# Output of a DFT surrogate for materials that may not exist (not first-principles results)

With ML-r2SCAN with HSE06 band edges, we obtain for a PdCu₃/InAlAs₂(110) Schottky contact (remark: this method failed a lab check) an electron barrier of 0.58 eV.